{"formula": "Mo3V on amorphous Al2O3", "xc": "ML-r2SCAN", "remark": "a learned potential made the glass", "unrelaxed work of separation [J m⁻²]": 2.39}
{"formula": "SbAl on amorphous HfO2", "xc": "ML-r2SCAN", "remark": "a learned potential made the glass", "unrelaxed work of separation [J m⁻²]": 1.86}